Machine-learning estimates, not calculations

compound, case, functional, remark, result
4H-SiC, complex of C-site F and C-site S, ML-HSE06 hybrid DFT, -, E_b for (F_C–S_C)⁺ from F_C⁺ + S_C⁰ (positive if bound) 1.61 eV
ferroelectric orthorhombic HfO2, complex of Hf-site Ba and Hf-site Fe, estimated HSE06 hybrid DFT, shallow levels aren't counted, (0/+) charge transition level above the VBM 0.73 eV